{"compound": "Tl2Al3I6Br9", "space_group": "No. 135", "method": "ML-HSE06 hybrid DFT", "predicted band gap [eV]": 2.24}
{"compound": "Sc3N", "space_group": "No. 166", "method": "ML-r2SCAN meta-GGA", "formation energy [eV/atom]": -1.04}
{"compound": "La/a-ZrO2 interface", "method": "ML-r2SCAN meta-GGA", "remark": "a learned potential made the glass; this method failed a lab check", "effective work function [eV]": 3.60}
{"compound": "YAs/ZnO(000-1) contact", "method": "ML-r2SCAN with HSE06 band edges", "remark": "this method failed a lab check", "electron barrier [eV]": 0.32}